Task: estimate the ML-r2SCAN with HSE06 band edges result for P vacancy in K4MgP14 [P2/c] (remark: further charges may be stable).
Answer: transition level ε(0/1-) measured from the VBM 1.6 eV

Q: What does ML-DFT-HSE06 give for Ag_B in Ag2BAlS4 [I-4, no. 82] (remark: further charges may be stable)?
A: The transition level ε(0/1-) measured from the VBM is 0.8 eV.

Q: What does ML-r2SCAN with HSE06 band edges give for N on Se's site in CuZnGaSe3 [Cm] (remark: further charges may be stable)?
A: The transition level ε(0/1-) measured from the VBM is 0.0 eV.

Task: estimate the ML-r2SCAN with HSE06 band edges result for O_Sb in ScPdSb [F-43m, no. 216] (remark: further charges may be stable).
Answer: transition level ε(0/1-) measured from the VBM 0.1 eV

Q: What does ML-DFT-HSE06 give for Ta on Nb's site in BaNbSbO6 [P-31c] (remark: further charges may be stable)?
A: The transition level ε(0/1-) measured from the VBM is 4.1 eV.

Task: estimate the ML-DD-RSH-CAM result for Mg_Ga in GaAs [P63mc, no. 186] (remark: further charges may be stable).
Answer: transition level ε(0/1-) measured from the VBM 0.0 eV

Q: What does ML-r2SCAN+rVV10 with HSE06 band edges give for N_Te in Mg2ZnTe3 [Cc, no. 9] (remark: further charges may be stable)?
A: The transition level ε(0/1-) measured from the VBM is 0.2 eV.

Q: What does ML-DFT-HSE06 give for V_As in HgAs2 [P63/mmc, no. 194] (remark: further charges may be stable)?
A: The transition level ε(0/1-) measured from the VBM is 0.1 eV.

Task: estimate the ML-r2SCAN+rVV10 with HSE06 band edges result for Hf_Sn in AuScSnSe3 [Pnma, no. 62] (remark: further charges may be stable).
Answer: transition level ε(0/1-) measured from the VBM 0.8 eV

Task: estimate the ML-r2SCAN with HSE06 band edges result for Ag_Zr in ZrO2 [Pca21, no. 29] (remark: further charges may be stable).
Answer: transition level ε(0/1-) measured from the VBM 1.4 eV

Task: estimate the ML-r2SCAN with HSE06 band edges result for Ba_Na in ilmenite-type NaMgCl3 (remark: further charges may be stable).
Answer: transition level ε(0/1-) measured from the VBM 6.8 eV

Q: What does ML-r2SCAN+rVV10 with HSE06 band edges give for Al_La in LaCu3Se3 [P-31m, no. 162] (remark: further charges may be stable)?
A: The transition level ε(0/1-) measured from the VBM is 1.3 eV.

Task: estimate the ML-DFT-HSE06 result for Co_Ni in CuNiSbS3 [P212121, no. 19] (remark: further charges may be stable).
Answer: transition level ε(0/1-) measured from the VBM 1.1 eV

Task: estimate the ML-DD-RSH-CAM result for interstitial H in Ag2W2Se7 [P-1] (remark: further charges may be stable).
Answer: transition level ε(0/1-) measured from the VBM 1.1 eV

Task: estimate the ML-DFT-HSE06 result for V_O in Ba2Sr(BO3)2 [C2/m, no. 12] (remark: further charges may be stable).
Answer: transition level ε(0/1-) measured from the VBM 5.4 eV

Q: What does ML-r2SCAN with HSE06 band edges give for Li_Cr in MnCrTh2S6 [C2, no. 5] (remark: further charges may be stable)?
A: The transition level ε(0/1-) measured from the VBM is 0.2 eV.

Q: What does ML-DFT-HSE06 give for N_Te in Al2SiTe [I-42d, no. 122] (remark: further charges may be stable)?
A: The transition level ε(0/1-) measured from the VBM is 0.0 eV.

Task: estimate the ML-DFT-HSE06 result for Ga on Ge's site in Cu2ZnGeTe4 [Pmn21] (remark: further charges may be stable).
Answer: transition level ε(0/1-) measured from the VBM 0.0 eV

Q: What does ML-r2SCAN with HSE06 band edges give for Th_N in Si2(CN2)N2 [Aea2, no. 41] (remark: further charges may be stable)?
A: The transition level ε(0/1-) measured from the VBM is 4.0 eV.

Task: estimate the ML-DD-RSH-CAM result for Al_Sn in Hf3SnO8 [C2/c, no. 15] (remark: further charges may be stable).
Answer: transition level ε(0/1-) measured from the VBM 2.1 eV

Q: What does ML-DFT-HSE06 give for O vacancy in C8H16CuN4O2 [P-1] (remark: further charges may be stable)?
A: The transition level ε(0/1-) measured from the VBM is 3.5 eV.

Task: estimate the ML-r2SCAN with HSE06 band edges result for Al_Ti in Lu2Ti4O11 [C2/c, no. 15] (remark: further charges may be stable).
Answer: transition level ε(0/1-) measured from the VBM 1.1 eV

Q: What does ML-DD-RSH-CAM give for Zr_Gd in Ca2GdNbO6 [Pc, no. 7] (remark: further charges may be stable)?
A: The transition level ε(0/1-) measured from the VBM is 5.9 eV.

Q: What does ML-DFT-HSE06 give for F_Po in FrNdCdPo2Te [I41/a, no. 88] (remark: further charges may be stable; 4f levels left out)?
A: The transition level ε(0/1-) measured from the VBM is 1.3 eV.